Machine-learning estimates for possibly hypothetical materials

## IrVO₄ (Cm, No. 8)
ML-r2SCAN+rVV10 results
interband ε2 (1.5 eV): 7

## Y₄Sc₈As₃P₆O₁₂ (Amm2, No. 38)
ML-DFT (r2SCAN) results
interband ε2 (1.5 eV): 1.6

## Hf3TaRu2 (P4/mmm)
ML-DFT (r2SCAN) results
interband ε2 (1.5 eV): 27

## ScMo₂Ge₂ (Cm, No. 8)
ML-DFT (r2SCAN) results
interband ε2 (1.5 eV): 25

## Ta3WSeS7 (R3m)
ML-r2SCAN+rVV10 results
interband ε2 (1.5 eV): 1.1

## ZrSc₆Fe₆Ag₃Ru₂ (P3m1, No. 156)
ML-DFT (r2SCAN) results
interband ε2 (1.5 eV): 28

## Zr₈V₁₂PdAu₃ (Fm-3m, No. 225)
ML-DFT (r2SCAN) results
interband ε2 (1.5 eV): 36

## TaMn₂Zn₃Cu₁₂Pd₆ (P4/mmm, No. 123)
ML-DFT (r2SCAN) results
interband ε2 (1.5 eV): 33

## Mg5Ge4 (C2/m)
ML-DFT (r2SCAN) results
interband ε2 (1.5 eV): 18

## Ti4Ga2AlGe5 (I-4m2)
ML-DFT (r2SCAN) results
interband ε2 (1.5 eV): 25

## Rh₂AgTe₂ (P6₃/mmc, No. 194)
ML-r2SCAN+rVV10 results
interband ε2 (1.5 eV): 20

## La₂Rh₆Sb (C2/m, No. 12)
ML-DFT (r2SCAN) results
interband ε2 (1.5 eV): 33